Estimated by a model fitted to DFT

We ran estimated HSE06 on a complex of a single Cu interstitial and the Sb-on-Ga substitution at nearest-neighbour separation in zinc-blende GaAs (F-43m) and found that its energy released by the reaction Sb_Ga(+2) + Cu_i(+1) → Sb_Ga–Cu_i(+3) is -0.56 eV.
We ran ML-predicted HSE06 on a nearest-neighbor pair of Ge in place of one Zn atom and substitutional Al on the Zn sublattice in B4 ZnO and found that its binding energy (positive if they attract) (Al_Zn(+1) + Ge_Zn(+1) → Al_Zn–Ge_Zn(+2)) is -0.58 eV.
We ran surrogate HSE06 on one Ga atom in an interstitial position paired with an extra Ni atom between lattice sites at nearest-neighbour distance in beta-Ga2O3 (C2/m) (remark: shallow levels aren't counted) and found that its transition level above valence band (+5/+3) is 1.89 eV.
When the V_O-F_i pair in monoclinic ZrO2 is calculated with surrogate HSE06 (remark: shallow levels aren't counted), the +2/+1 ionization level above the VBM is 0.55 eV.
We ran estimated HSE06 on substitutional Y on the Mg sublattice next to a vacancy on the Mg site in periclase (MgO) and found that its reaction energy gain for Y_Mg(+1) + v_Mg(0) → Y_Mg–v_Mg(+1) is 0.46 eV.
When the Cl_i-Cu_i complex in silicon is calculated with ML-HSE06, the binding energy of the +2 complex is -0.06 eV.
We ran ML-predicted HSE06 on C on Zr's site next to La on Zr's site in HfZrO4 (Pc) (an ordered alloy) (remark: shallow levels aren't counted) and found that its ε(0/-1) measured down from the conduction band edge is 4.4 eV.
We ran ML-r2SCAN on Au_C with a neighbouring V_C in TiC (rock-salt) and found that its hopping barrier for long-range diffusion is 4.34 eV.